These calculated values have been blurred a little, so none is exact.

The predicted shift of the electron barrier for P at film void site 2 (neighbors Ti ×3, Si ×5) in a-Ti₀.₅₀Si₀.₅₀/Si contact stack sample #23, using approximate r2SCAN (Ansatz, on VASP's structure), is 0.03 eV.
Question: For Re migration by the vacancy mechanism in Al (Fm-3m, fcc, on Al's site, paired with a vacancy of Al) (remark: The lowest form has the vacancy as far from the guest as the definition allows, so they may repel, and be kept together only by the definition), what is the vacancy formation energy in approximate r2SCAN? Answer: 0.90 eV.
In approximate r2SCAN+rVV10 with HSE06 band edges, the conduction offset (film less substrate) associated with a film of C(110) [Fd3̄m] on Zn₃Mo₂O₉(001) [P2₁/m] is about 1.51 eV.
For reference, the approximate r2SCAN segregation energy at the deepest site for the Ta(Li) alloy at 650 K is about -0.93 eV.
Approximate r2SCAN predicts the segregation energy (from the interior of Al0.25Ga0.75As) for S_As at the Al₀.₂₅Ga₀.₇₅As/GaAs(001) interface (1.56×10¹⁴ per cm²) to be about 0.0 eV.
Within approximate HSE06, the shift of the band offsets (GaP less Si) for substitutional Ge on the Si site at the GaP/Si(001) interface (1.69×10¹⁴ per cm²) comes to -0.01 eV.
In the approximate r2SCAN description of vacancy-mediated vanadium diffusion on the Au sublattice in gold (Au), the solute-vacancy binding energy (positive if they attract) is 0.1 eV.
The approximate r2SCAN+rVV10 with HSE06 band edges data give the valence offset (film less substrate) for a film of LaAlO₃(011̄2) [R3̄c] on SrBi₂Ta₂O₉(100) [Cmc2₁] as about 0.64 eV.
The segregation energy from the bulk obtained with approximate r2SCAN (VASP, relaxed) for As replacing Si at site 5, coordinated by 8 Ti and 1 Ge, in the amorphous layer of an a-Ti₀.₆₂(Si,Ge)0.38/Si₀.₅Ge₀.₅ contact (sample 1) is -1.37 eV.
The segregation energy (from the interior of Si0.75Ge0.25) for In incorporated on Ge or Si sites at the boundary between the Si₀.₇₅Ge₀.₂₅ layer and the underlying Si(110) (1.19×10¹⁴ per cm²) (remark: the alloy is an ordered stand-in), according to approximate HSE06, is about 0.03 eV.
For the Al-Y pair (Al_{Ge}–Y_{Ge}) in α-quartz germania (#152) (remark: Al_Ge–Y_Ge can rearrange into a lower defect; the host may rearrange around Al_Ge–Y_Ge(+2); Y_Ge can rearrange into a lower defect; the host may rearrange around Y_Ge(+2); a lower state of Y_Ge(+2) may be missing), we find the approximate PBE0 binding energy (positive if they attract) (Al_Ge(0) + Y_Ge(+2) → Al_Ge–Y_Ge(+2)) to be 0.95 eV.
Checked the approximate r2SCAN segregation energy (from the interior of Ge) for substitutional Te on the Ge site at the GaAs/Ge(110) interface (1.46×10¹⁴ per cm²) and got about -0.17 eV.
Next is selenium replacing germanium or silicon at the interface between the Ge layer and the Si₀.₂₅Ge₀.₇₅(001) substrate (1.59×10¹⁴ per cm²) (remark: the alloy is an ordered stand-in), where approximate HSE06 puts the segregation energy (from the interior of Si0.25Ge0.75) at -0.11 eV.
The transition level above valence band (-2/-3) that approximate HSE06 assigns to Sc on Al's site next to a vacancy of N in wurtzite AlN (P63mc) (remark: at or just beyond a band edge in HSE06) is about 6.19 eV.
Q: What is the approximate r2SCAN with HSE06 band edges electron barrier for the VRh₃–Si(111) interface (remark: this method failed its lab check)? A: about 0.3 eV.
Note on the Li-Sc pair (Li_{Ga}–Sc_{Ga}) in gallium nitride (GaN): transition level above valence band (+1/0) with approximate HSE06 is 0.6 eV.
Approximate r2SCAN with HSE06 band edges predicts the electron barrier for the NiZn–4H-SiC(0001̄) interface (remark: this method failed its lab check) to be about 0.96 eV.
